ML estimates for possibly hypothetical materials (not simulated directly)

orthorhombic NaLaP₂O₇ in Pnma, #62 | ML-r2SCAN | estimated band gap 5.37 eV
AgMg(110)/β-NaFeO2-type LiGaO₂(010) | ML-r²SCAN+rVV10 with HSE06 band edges | electron barrier 1.20 eV
rhombohedral Sc₂Te₂S in R3m, #160 | ML-r²SCAN+rVV10 (remark: without LO-TO splitting) | top optical phonon 317 cm-1
tetragonal ditantalum silicide in I4/mcm, #140 | ML-PBEsol + SOC | phonon-limited resistivity at 300 K 43.2 μΩ cm
tetragonal V₃Mn₂Rh in P4/mmm, #123 | ML-r2SCAN | shear modulus 81 GPa
monoclinic BiSb₃Te₆ in P2₁/m, #11 | ML-r²SCAN+rVV10 | hole mass 0.57 m_e
orthorhombic Mo₅Si₄ in Pnma, #62 | ML-r2SCAN | mean linear thermal expansion at 300 K 7.1 ppm/K
tetragonal AgSc₅Tl₈(103) surface in I4̄m2, #119 | ML-r2SCAN | surface energy 0.83 J/m2
TiCu2Al on ZnO(000-1) | ML-r²SCAN with HSE06 band edges (remark: this method failed a lab check) | electron barrier 0.21 eV
Cr5AlC4 in P63/mmc | ML-PBEsol | energy of formation -0.07 eV/atom
orthorhombic CaReO₄I·2H₂O(110) surface in Cmcm, #63, from the bulk band edges | ML-HSE06 | ionization energy 7.15 eV
BaMgAsF in P4/nmm, Ba on Mg's site, in the growth that favours it most | ML-r²SCAN with HSE06 band edges (remark: further charges may be stable) | formation energy with Fermi level in mid gap 2.48 eV
a-ZrO₂-TiO₂-SiO₂-HfO₂ (22 mol% TiO₂, 17 mol% SiO₂ and 5 mol% HfO₂, balance ZrO₂) | ML-r²SCAN+rVV10 (remark: a learned potential made the glass) | formation energy -3.46 eV/atom
RbLiV2O6 in P-1 | ML-r2SCAN (remark: without LO-TO splitting) | top optical phonon 996 cm-1
Ag₃Ta in contact with amorphous Al₂O₃ | ML-r2SCAN (remark: a learned potential made the glass; this method failed a lab check) | effective work function 4.01 eV
tetragonal Li₃C₂I in I4̄, #82 | ML-r2SCAN | electronic permittivity by r2SCAN 3.63